Estimated by a model fitted to DFT

ML-r²SCAN+rVV10 predicts that the tetragonal MnPd(110)/hexagonal MoN(10-11) interface has a work per unit area to separate the interface into two free surfaces of 2.9 J m-2.
ML-r²SCAN+rVV10 predicts that the orthorhombic YSi(010)/cubic LaMg(110) interface has a work per unit area to separate the interface into two free surfaces of 1.5 J m-2.
ML-r²SCAN+rVV10 gives the cubic PdGa(100)/cubic Nb3Ge(100) interface a work per unit area to separate the interface into two free surfaces of 3.6 J m-2.
ML-r²SCAN+rVV10 gives P-421c Pd4S(001) on I41/a CaWO4(001) (remark: this method failed a lab check: work of separation) a work per unit area to separate the interface into two free surfaces of 1 J m-2.
ML-r²SCAN+rVV10 predicts that the tetragonal Mo5Si3(100)/tetragonal LuVO4(110) interface (remark: this method failed a lab check: work of separation) has a work per unit area to separate the interface into two free surfaces of 1.1 J m-2.
ML-r²SCAN+rVV10 predicts that the W(110) (Im-3m)/orthorhombic Zr3AlN(021) interface has a work per unit area to separate the interface into two free surfaces of 4.9 J m-2.
ML-r²SCAN+rVV10 predicts that the hexagonal YbSi2(11-20)/cubic Ta3Al2C(100) interface has a work per unit area to separate the interface into two free surfaces of 2.9 J m-2.
ML-r²SCAN+rVV10 gives the cubic ZrW2(110)/hexagonal ZrB2(0001) interface a work per unit area to separate the interface into two free surfaces of 6.2 J m-2.
ML-r²SCAN+rVV10 predicts that Fm-3m La(110) on I4/mmm Gd2BiO2(101) has a work per unit area to separate the interface into two free surfaces of 2.3 J m-2.
ML-r²SCAN+rVV10 gives the tetragonal BaTe2(112)/tetragonal AlInP2(112) [zincblende (110)] interface a work per unit area to separate the interface into two free surfaces of 0.7 J m-2.
ML-r²SCAN+rVV10 predicts that the cubic CdSe(110)/orthorhombic Ca2Si(100) interface has a work per unit area to separate the interface into two free surfaces of 1.2 J m-2.
ML-r²SCAN+rVV10 predicts that the orthorhombic Ru5Si3(010)/orthorhombic Cr3C(011) interface has a work per unit area to separate the interface into two free surfaces of 5.2 J m-2.
ML-r²SCAN+rVV10 gives the tetragonal ZrO2(001)/hexagonal InN(10-10) interface a work per unit area to separate the interface into two free surfaces of 1.3 J m-2.
ML-r²SCAN+rVV10 predicts that the orthorhombic MgGeN2(100)/monoclinic HgCdO2(11-1) interface has a work per unit area to separate the interface into two free surfaces of 1.5 J m-2.
ML-r²SCAN+rVV10 gives the cubic K(100)/orthorhombic ZrGe2(021) interface a work per unit area to separate the interface into two free surfaces of 1 J m-2.
ML-r²SCAN+rVV10 gives the orthorhombic Mo2C(101)/rhombohedral ZnCO3(10-14) interface (remark: this method failed a lab check: work of separation) a work per unit area to separate the interface into two free surfaces of 1.2 J m-2.